* Y2NiOs3Si4 (space group #115), neutral V_{Os}, under osmium-rich conditions: ML-r2SCAN meta-GGA unrelaxed formation energy 1.63 eV
* La3Fe2In3 (space group #12): ML-r2SCAN meta-GGA magnon bandwidth 403 meV
* CdTa4S8 (space group #194): ML-r2SCAN meta-GGA reflectance (633 nm) 21.8 %
* BaSiCu2P (space group #107): ML-r2SCAN meta-GGA lowest plasmon 13.1 eV
* NdPdBi(110)/cubic ZrO2(110) interface: ML-r2SCAN+rVV10 with HSE06 band edges (remark: 4f levels left out) conduction offset (film less substrate) -0.73 eV
* BaS10 (space group #36), Se_{S}, under the most favorable growth conditions for the defect: ML-r2SCAN with HSE06 band edges (remark: further charges may be stable) formation energy with Fermi level at valence band top (charge +1) 0.05 eV
* CrCo3CH3 (space group #221): ML-r2SCAN meta-GGA Young's modulus 258 GPa
* Tc3Au (space group #139): ML-r2SCAN meta-GGA unscreened plasma energy of free electrons 5.73 eV